Machine-learning estimates, not calculations

Compound & Functional & Work of separation [J/m²] \\
\hline
D0a TaNi$_{3}$(010)/orthorhombic TiGe$_{2}$(010) interface & estimated r2SCAN+rVV10 & 3.9 \\
orthorhombic Ca$_{2}$Si(100)/orthorhombic Si$_{2}$N$_{2}$O(010) interface & estimated r2SCAN+rVV10 & 2.6 \\
cubic Ca(111)/tetragonal MoO$_{2}$(100) interface & estimated r2SCAN+rVV10 & 2.9 \\
tetragonal V$_{8}$N(100)/cubic LuRh$_{2}$(110) interface & estimated r2SCAN+rVV10 & 5.1 \\